A fitted model's guesses for known or invented materials (not calculations).

Q: What does ML-DFT-r2SCAN give for Ba10Al4SiTe15Ir3 (P-42m)?
A: The plasmonic quality factor −ε1/ε2 at 633 nm is 0.00.

Task: estimate the ML-DFT-r2SCAN result for Ba3Pt2Ga2 (C2/m).
Answer: plasmonic quality factor −ε1/ε2 at 633 nm 0.19

Task: estimate the ML-DFT-r2SCAN result for B3Co (Pmma).
Answer: plasmonic quality factor −ε1/ε2 at 633 nm 0.04

Task: estimate the ML-DFT-r2SCAN result for Mg3Ni2PtCd3 (P-62m).
Answer: plasmonic quality factor −ε1/ε2 at 633 nm 0.25

Q: What does ML-DFT-r2SCAN give for Hg12Ge5 (I4/m)?
A: The plasmonic quality factor −ε1/ε2 at 633 nm is 0.30.

Q: What does ML-DFT-r2SCAN give for Cu6Ag2Pd3RhS8 (P1)?
A: The plasmonic quality factor −ε1/ε2 at 633 nm is 0.04.

Task: estimate the ML-DFT-r2SCAN result for Dy2AuGa2 (P4/mbm).
Answer: plasmonic quality factor −ε1/ε2 at 633 nm 0.03

Q: What does ML-DFT-r2SCAN give for LaAu10Sn (Pmmm)?
A: The plasmonic quality factor −ε1/ε2 at 633 nm is 0.50.

Task: estimate the ML-DFT-r2SCAN result for Hf3Cu (Cmcm).
Answer: plasmonic quality factor −ε1/ε2 at 633 nm 0.10

Task: estimate the ML-DFT-r2SCAN result for YCa5Au2 (Immm).
Answer: plasmonic quality factor −ε1/ε2 at 633 nm 0.98

Task: estimate the ML-DFT-r2SCAN result for YCu2Au4 (I4/mmm).
Answer: plasmonic quality factor −ε1/ε2 at 633 nm 0.69

Q: What does ML-r2SCAN+U give for Ca6Fe3Pt2Rh2O19 (Fd-3m)?
A: The plasmonic quality factor −ε1/ε2 at 633 nm is 0.01.

Q: What does ML-r2SCAN+rVV10 give for InSn2Te3 (Immm)?
A: The plasmonic quality factor −ε1/ε2 at 633 nm is 0.22.

Task: estimate the ML-DFT-r2SCAN result for Ca3Pt2Ag4 (C2/m).
Answer: plasmonic quality factor −ε1/ε2 at 633 nm 0.32

Q: What does ML-DFT-r2SCAN give for LaZn2Pt3 (P6/mmm)?
A: The plasmonic quality factor −ε1/ε2 at 633 nm is 0.27.

Task: estimate the ML-DFT-r2SCAN result for Ca2Ir3PdGe4 (P-4m2).
Answer: plasmonic quality factor −ε1/ε2 at 633 nm 0.78

Q: What does ML-DFT-r2SCAN give for TaHf2Ru6 (P6/mmm)?
A: The plasmonic quality factor −ε1/ε2 at 633 nm is 0.06.

Q: What does ML-DFT-r2SCAN give for Ho3Au3Ga8 (C2/m)?
A: The plasmonic quality factor −ε1/ε2 at 633 nm is 0.11.

Q: What does ML-DFT-r2SCAN give for Sr2Pd15Zn2 (R-3m)?
A: The plasmonic quality factor −ε1/ε2 at 633 nm is 0.30.

Q: What does ML-r2SCAN+rVV10 give for CuMgNiCoSe4 (R3m)?
A: The plasmonic quality factor −ε1/ε2 at 633 nm is 0.10.

Task: estimate the ML-DFT-r2SCAN result for BaCuS3 (P21).
Answer: plasmonic quality factor −ε1/ε2 at 633 nm 0.00

Task: estimate the ML-DFT-r2SCAN result for La2MgZn3Al4 (P-4m2).
Answer: plasmonic quality factor −ε1/ε2 at 633 nm 0.06

Q: What does ML-DFT-r2SCAN give for W3Pd (Pm-3n)?
A: The plasmonic quality factor −ε1/ε2 at 633 nm is 0.15.

Task: estimate the ML-DFT-r2SCAN result for Sc3Li2Al (P4/mmm).
Answer: plasmonic quality factor −ε1/ε2 at 633 nm 0.29

Q: What does ML-DFT-r2SCAN give for Ag5HgSbO6 (P-31c)?
A: The plasmonic quality factor −ε1/ε2 at 633 nm is 0.00.

Q: What does ML-DFT-r2SCAN give for Sc5ZrPt6 (Immm)?
A: The plasmonic quality factor −ε1/ε2 at 633 nm is 0.87.

Q: What does ML-DFT-r2SCAN give for YAg4Be (F-43m)?
A: The plasmonic quality factor −ε1/ε2 at 633 nm is 0.82.

Task: estimate the ML-DFT-r2SCAN result for Ca3Pt2Al4 (C2/m).
Answer: plasmonic quality factor −ε1/ε2 at 633 nm 0.47

Task: estimate the ML-DFT-r2SCAN result for CaCuZnMg2 (I-4m2).
Answer: plasmonic quality factor −ε1/ε2 at 633 nm 2.44

Task: estimate the ML-r2SCAN+rVV10 result for SiMoSe (P4/nmm).
Answer: plasmonic quality factor −ε1/ε2 at 633 nm 0.06

Task: estimate the ML-DFT-r2SCAN result for MnNi4Pt3 (R-3m).
Answer: plasmonic quality factor −ε1/ε2 at 633 nm 0.47

Q: What does ML-DFT-r2SCAN give for Ti3Cu4Ga2 (P-62m)?
A: The plasmonic quality factor −ε1/ε2 at 633 nm is 0.07.